Estimates, from a fitted model

Each compound, then its ML-estimated band gap [eV]
CdO6Rb2Te2 3.99
In3AgAs1.9P0.1Se2 0.55
SrAg2GeSe3.8S0.2 1.45
I3NiRb 1.48
MoNa4O27Sr2V8 2.71
FeAg0.97Cu0.03S2 0.79
F11Gd7O5 [C2, monoclinic] 7.14
Cd3CuGeSe6 1.31
CoNb0.08Ta1.92O5.85N0.1 3.00
Bi0.001Hf0.999O3Sr 6.07
Cd4CsIn5S12 2.40
Sr0.01Ba0.99Ca2As2 1.85
Cu3KSe5Sr2 0.82
CeS2Bi2Se2Cl 0.86
BiCs 0.21
GdRbS3Zn 3.62
HLiS5Si2 4.22
Ca2NO8Te 3.98
Dy3InS6 2.07
Ge2OSb2Te4 0.67
Sr2ZrO3F2 5.12
Al2CuSe4 1.75
ZrB0.05Si0.95O4 [I41/amd, tetragonal] 7.06
As3Cr2K3S12 1.43